Compound  Symmetry  System  Theory  Remark  Result
MgAl₂C₂(0001) (P3̄m1)/ZnSe(100) (F4̄3m)  -  -  ML-r2SCAN+rVV10 with HSE06 band edges  -  valence offset (film less substrate) 0.88 eV
LaTaON2  P21/c  -  ML-r2SCAN meta-GGA  -  hole mass 1.21 m_e
CuS₂/AlGaN₂(0001)  -  -  ML-r2SCAN with HSE06 band edges  this method failed a lab check  electron barrier 1.42 eV
MoThNa₂O₆  Cmc2₁, orthorhombic  -  ML-r2SCAN meta-GGA  -  predicted band gap 3.44 eV
Zr (zirconium)  P6₃/mmc, hexagonal  dilute As solute  ML-r2SCAN meta-GGA  -  heat of solution from its element -1.45 eV
CaGeTi₂O₇  C2/c, monoclinic  -  ML-r2SCAN meta-GGA  -  hole mass 3.6 m_e
wurtz-stannite HgCu₂SiS₄  -  (0 1 0)-oriented surface  ML-r2SCAN meta-GGA  -  ionization energy 5.27 eV
Rh(001) on top of WO₃(1̄01) (monoclinic tungsten trioxide type)  -  -  ML-r2SCAN+rVV10  this method failed a lab check  work of separation 0.87 J/m²
Zn₂CaF₆  P3̄1m, trigonal  -  ML-r2SCAN meta-GGA  -  electronic permittivity 2.22
LiSc2RuO6  P1  -  ML-r2SCAN+U and HSE06  -  static dielectric constant 20.9
GaSb/In0.25Al0.5625Ga0.1875As0.25Sb0.75 on GaSb(001)  -  -  ML-HSE06+SOC  this method failed a lab check  hole barrier from the first layer into the second 0.35 eV
C11H8I2CuNb2O  P-1  -  ML-r2SCAN+rVV10  -  formation energy -0.23 eV per atom
SrVO₃/BeTe(110)  -  -  ML-r2SCAN meta-GGA  -  interface energy -1.47 J/m²
AuPd₇Nb₂₁Hf₃  Cmcm, orthorhombic  -  ML-r2SCAN meta-GGA  -  formation energy -0.20 eV per atom
1L WSSe (S side down)/Ta(110) interface  -  -  ML-r2SCAN+rVV10 with HSE06 band edges  this method failed a lab check  electron barrier 0.69 eV
Pt₃NdB  P4mm, tetragonal  neutral B vacancy (V_B), boron chemical potential at its upper limit  ML-r2SCAN meta-GGA  -  formation energy 0.80 eV